Surrogate-model predictions

Within surrogate r²SCAN+rVV10, α-V₂C(010) covered by rhombohedral HgIn(11-20) is found to have a work per unit area to separate the interface into two free surfaces of 2.51 J m-2.
Within surrogate r²SCAN+rVV10, Fm-3m Pt(110) on Fd-3m NdPt2(100) is found to have a work per unit area to separate the interface into two free surfaces of 4.56 J m-2.
tetragonal TiSb₂(112) covered by tetragonal Ir₃Si(101) was studied in surrogate r²SCAN+rVV10, where its work per unit area to separate the interface into two free surfaces equals 3.28 J m-2.
cubic Cu₃Au(111) covered by cubic ScSe(100) was studied in surrogate r²SCAN+rVV10, where its work per unit area to separate the interface into two free surfaces equals 1.62 J m-2.
cubic NaBr(100) covered by hexagonal LiO(10-12) was studied in surrogate r²SCAN+rVV10, where its work per unit area to separate the interface into two free surfaces equals 0.64 J m-2.
rhombohedral KSmS₂(0001) covered by cubic SrS(100) was studied in surrogate r²SCAN+rVV10, where its work per unit area to separate the interface into two free surfaces equals 0.21 J m-2.
P4/mmm CuAu(001) on R-3m TlBiS2(0001) was studied in surrogate r²SCAN+rVV10 (remark: this method failed a lab check: work of separation), where its work per unit area to separate the interface into two free surfaces equals 0.74 J m-2.
cubic LaRu₂(100) covered by cubic ErSb(100) was studied in surrogate r²SCAN+rVV10, where its work per unit area to separate the interface into two free surfaces equals 2.13 J m-2.